Estimates for ideal, clean interfaces

a film of NdGa2(0001) (P6/mmm) on MnPt(110) (P4/mmm) was studied in ML-predicted r²SCAN+rVV10, where its work of separation equals 3.06 J/m2.
Within ML-predicted r²SCAN+rVV10, I4/m Ti5Te4(110) on Pnnm Bi2O2S(021) (remark: this method failed a lab check: work of separation) is found to have a work of separation of 0.79 J/m2.
Within ML-predicted r²SCAN+rVV10, a film of Zr(0001) (P63/mmc) on TiO2(101) (I41/amd) (remark: this method failed a lab check: work of separation) is found to have a work of separation of 2.77 J/m2.
Within ML-predicted r²SCAN+rVV10, a film of Nb6C5(11-1) (C2/m) on Ti8C5(01-15) (R-3m) is found to have a work of separation of 4.29 J/m2.
a film of W2C(101) (Pbcn) on Tm(0001) (P63/mmc) was studied in ML-predicted r²SCAN+rVV10, where its work of separation equals 4.27 J/m2.
C2221 Y3TaO7(010) on Fdd2 Ag2O3(010) was studied in ML-predicted r²SCAN+rVV10, where its work of separation equals 1.54 J/m2.
Within ML-predicted r²SCAN+rVV10, Pm-3m Ti3InN(111) on Fm-3m Au(111) is found to have a work of separation of 3.56 J/m2.
Within ML-predicted r²SCAN+rVV10, R-3c AlF3(01-12) on P3221 SiO2(10-11) is found to have a work of separation of 1.45 J/m2.